crystal  symmetry  case  method  remark  result
(101)-oriented ordered Sr₀.₂₅Ca₀.₇₅Co₂Ge₂ surface  I4/mmm  -  ML-r2SCAN meta-GGA  -  surface formation energy 1.3 J m⁻²
Al₃Si  Pm3̄n  migration of the Al vacancy, path: the easiest  ML-r2SCAN on a learned potential's paths  -  activation energy for migration 0.4 eV
(100)-oriented NaYSnO₄ surface  Pnma  -  ML-r2SCAN+rVV10  -  surface formation energy 1.1 J m⁻²
Rb3NaB4Se8  R-3c  -  ML-r2SCAN meta-GGA  -  electron band mass 2.3 m_e
SrGeRuO₅  C2/c  -  ML-r2SCAN meta-GGA  -  ε∞ 6.7
amorphous MoPdNb alloy (atomic ratio Mo:Pd:Nb = 70:15:15)  -  -  ML-r2SCAN meta-GGA  a learned potential made the glass  energy of formation from the elements 0.2 eV atom⁻¹
cubic InP(110) with a tetragonal CdSnP₂(110) overlayer  -  -  ML-r2SCAN+rVV10  this method failed a lab check  ideal work of separation 1.7 J m⁻²
Al₄SnO₈  C2/m  Al-on-Sn antisite  ML-HSE06 hybrid DFT  further charges may be stable  trap level Et − Ev (−1/0) 1.1 eV
Lu2Sc3Cr3O12  Ia-3  -  ML-r2SCAN meta-GGA  -  direction-averaged coefficient of linear thermal expansion (CLTE) at 300 K 7 ppm/K
BaSi on InAlAs2(001)  -  -  ML-r2SCAN meta-GGA  -  interfacial energy per unit area (γ_int) -0.6 J m⁻²
(011)-oriented Cs₂Te₂S surface  Pnma  -  ML-r2SCAN+rVV10  -  ionisation energy 3.9 eV
Sn in Au at 850 K  -  -  ML-r2SCAN meta-GGA  -  Gibbs energy of GB segregation -0.3 eV